Calculated results with some random noise added

corundum (Al₂O₃), defect pair of a chlorine dopant on an oxygen site and a magnesium dopant on an aluminum site by approximate HSE06 => binding energy (positive if they attract) (Fermi level at mid-gap) 0.78 eV
monoclinic HfO₂, defect pair of an oxygen monovacancy and an oxygen monovacancy by approximate HSE06 => binding energy (positive if they attract) (v_O(-1) + v_O(-1) → v_O–v_O(-2)) 0.34 eV
GaN, defect pair of a carbon dopant on a gallium site and a carbon dopant on a nitrogen site by approximate HSE06 => binding energy (positive if they attract) (C_Ga(+1) + C_N(-1) → C_Ga–C_N(0)) 1.23 eV
2H-MoS₂, defect pair of a carbon dopant on a sulfur site and a rhenium dopant on a molybdenum site by approximate HSE06 (remark: the donor level of Re_Mo is probably too deep) => binding energy (positive if they attract) (Fermi level at the conduction band's bottom) 0.77 eV